Crystal & Functional & Remark & Result \\
\hline
Si$_{12}$Ga$_{13}$Se$_{75}$ glass & ML-DFT-HSE06 & a learned potential made the glass & estimated bandgap without tail states 2.13 eV \\
Sb$_{26}$Se$_{58}$S$_{16}$ glass & ML-r²SCAN+D3 & a learned potential made the glass & estimated bandgap without tail states 1.07 eV \\
Si$_{22}$As$_9$Se$_{69}$ glass & ML-DFT-HSE06 & a learned potential made the glass & estimated bandgap without tail states 2.71 eV \\
82.4SiO$_2$-17.6Sc$_2$O$_3$ glass (mol%) & ML-DFT-r2SCAN & a learned potential made the glass & estimated bandgap energy with band tails included 4.33 eV \\
As$_{40}$Si$_4$Te$_{56}$ glass & ML-DFT-HSE06 & a learned potential made the glass & estimated bandgap without tail states 1.38 eV \\
Si$_{0.56}$Al$_{0.39}$Sr$_{0.05}$O$_{1.191}$N$_{0.376}$ glass & ML-DFT-r2SCAN & a learned potential made the glass & estimated bandgap energy with band tails included 3.65 eV \\
amorphous Ge24Si11Sb9Te31Se25 & ML-r²SCAN+D3 & a learned potential made the glass & estimated bandgap without tail states 1.28 eV \\
Ga$_{31}$Si$_8$Ge$_9$Te$_{52}$ glass & ML-r²SCAN+D3 & a learned potential made the glass & estimated bandgap without tail states 1.32 eV \\
62.8MgO-28.2La$_2$O$_3$-9SiO$_2$ glass (mol%) & ML-DFT-HSE06 & a learned potential made the glass & estimated bandgap energy with band tails included 4.81 eV \\
84.2SiO$_2$-9.3Al$_2$O$_3$-6.6SrO glass (mol%) & ML-DFT-HSE06 & a learned potential made the glass & estimated bandgap energy with band tails included 5.82 eV \\
amorphous Sb52Y28Ta20 oxynitride with 40% N & ML-DFT-HSE06 & a learned potential made the glass & estimated bandgap energy with band tails included 2.95 eV \\
56.1MgO-23.7Sc$_2$O$_3$-20.1Ta$_2$O$_5$ glass (mol%) & ML-DFT-HSE06 & a learned potential made the glass & estimated bandgap energy with band tails included 4.99 eV \\
61.1SiO$_2$-29.9Ta$_2$O$_5$-9Sc$_2$O$_3$ glass (mol%) & ML-DFT-r2SCAN & a learned potential made the glass & estimated bandgap energy with band tails included 3.91 eV \\
Si$_{17}$Ge$_3$Te$_{80}$ glass & ML-DFT-HSE06 & a learned potential made the glass & estimated bandgap without tail states 1.44 eV \\
Si$_{0.63}$Al$_{0.34}$Y$_{0.03}$O$_{1.388}$N$_{0.284}$ glass & ML-DFT-HSE06 & a learned potential made the glass & estimated bandgap energy with band tails included 4.84 eV \\
Mg$_{18}$Ga$_{15}$Sb$_{10}$Se$_{57}$ glass & ML-r²SCAN+D3 & a learned potential made the glass & estimated bandgap without tail states 2.03 eV \\
amorphous Si77Mg23 oxynitride with 20% N & ML-DFT-r2SCAN & a learned potential made the glass & estimated bandgap energy with band tails included 3.68 eV \\
Sc$_{0.62}$Si$_{0.38}$O$_{1.25}$N$_{0.293}$ glass & ML-DFT-r2SCAN & a learned potential made the glass & estimated bandgap energy with band tails included 3.35 eV \\
amorphous Si78Ta22 oxynitride with 40% N & ML-DFT-HSE06 & a learned potential made the glass & estimated bandgap energy with band tails included 3.25 eV \\
As$_{19}$Ga$_{20}$Si$_9$Se$_{52}$ glass & ML-DFT-HSE06 & a learned potential made the glass & estimated bandgap without tail states 2.33 eV \\
Te$_{16}$Si$_{14}$S$_{70}$ glass & ML-DFT-HSE06 & a learned potential made the glass & estimated bandgap without tail states 2.39 eV \\
Si$_{0.79}$Y$_{0.21}$O$_{1.175}$N$_{0.48}$ glass & ML-DFT-r2SCAN & a learned potential made the glass & estimated bandgap energy with band tails included 3.67 eV \\
Sb$_{14}$Si$_{51}$Se$_{35}$ glass & ML-r²SCAN+D3 & a learned potential made the glass & estimated bandgap without tail states 1.53 eV \\
Sb$_8$Ge$_5$Se$_{87}$ glass & ML-r²SCAN+D3 & a learned potential made the glass & estimated bandgap without tail states 1.46 eV \\
amorphous La75Ti16Sb9 oxide & ML-DFT-HSE06 & a learned potential made the glass & estimated bandgap energy with band tails included 4.65 eV \\
Sb$_9$Ga$_{12}$Si$_8$S$_{71}$ glass & ML-r²SCAN+D3 & a learned potential made the glass & estimated bandgap without tail states 1.77 eV \\
amorphous La45Si27Al18Ta10 oxide & ML-DFT-r2SCAN & a learned potential made the glass & estimated bandgap energy with band tails included 4.36 eV \\
Sb$_{33}$Si$_{18}$Te$_{49}$ glass & ML-DFT-HSE06 & a learned potential made the glass & estimated bandgap without tail states 1.40 eV \\
amorphous Ge10As7S83 & ML-r²SCAN+D3 & a learned potential made the glass & estimated bandgap without tail states 2.40 eV \\
29Y$_2$O$_3$-55.5SiO$_2$-15.5SrO glass (mol%) & ML-DFT-r2SCAN & a learned potential made the glass & estimated bandgap energy with band tails included 4.51 eV \\
58.3SiO$_2$-37.5MgO-4.2Ta$_2$O$_5$ glass (mol%) & ML-DFT-r2SCAN & a learned potential made the glass & estimated bandgap energy with band tails included 4.19 eV \\
Sb$_{13}$Ge$_{10}$S$_{32}$Se$_{45}$ glass & ML-DFT-HSE06 & a learned potential made the glass & estimated bandgap without tail states 2.20 eV \\